Rough figures, taken from calculations and perturbed at random.

Approximate r2SCAN+rVV10 with HSE06 band edges predicts the valence band offset (arsenene relative to PtTeS) for monolayer PtTeS stacked on monolayer arsenene (remark: this method failed a lab check: barrier for holes) to be 0.7 eV.
Going by approximate r2SCAN+rVV10 with HSE06 band edges, the valence band offset (Mo0.25W0.75S2 relative to GaSe) for monolayer GaSe stacked on monolayer Mo0.25W0.75S2 (remark: this method failed a lab check: barrier for holes) should be 0.4 eV.
The entry for monolayer MoTeS stacked on monolayer HfSeS (remark: this method failed a lab check: barrier for holes) records the approximate r2SCAN+rVV10 with HSE06 band edges valence band offset (HfSeS relative to MoTeS) as 0.1 eV.
Entry for monolayer LaOCl stacked on monolayer PtSeS (remark: this method failed a lab check: barrier for holes): approximate r2SCAN+rVV10 with HSE06 band edges valence band offset (PtSeS relative to LaOCl) = 0.93 eV.
Estimated valence band offset (BiITe relative to HfNCl) for monolayer HfNCl stacked on monolayer BiITe (remark: this method failed a lab check: barrier for holes) (approximate r2SCAN+rVV10 with HSE06 band edges): about 1.88 eV.
For a system consisting of monolayer SnS stacked on monolayer MoSeS (remark: this method failed a lab check: barrier for holes), the approximate r2SCAN+rVV10 with HSE06 band edges valence band offset (MoSeS relative to SnS) is -1.1 eV.
If you need the valence band offset (HfNBr relative to BiOCl) for monolayer BiOCl stacked on monolayer HfNBr (remark: this method failed a lab check: barrier for holes), approximate r2SCAN+rVV10 with HSE06 band edges gives about 1.39 eV.
As for monolayer BiOCl stacked on monolayer HfSe3 (remark: this method failed a lab check: barrier for holes), the valence band offset (HfSe3 relative to BiOCl) with approximate r2SCAN+rVV10 with HSE06 band edges comes out at 2.5 eV.
The valence band offset (PtTeS relative to WSSe) for WSSe on PtTeS (remark: unreliable, as it has next to no gap; this method failed a lab check: barrier for holes), according to approximate r2SCAN+rVV10 with HSE06 band edges, is about -1.0 eV.
In approximate r2SCAN+rVV10 with HSE06 band edges, the valence band offset (MoS2 relative to In2Se3-oct) associated with In2Se3-oct on MoS2 (remark: this method failed a lab check: barrier for holes) is about 0.7 eV.
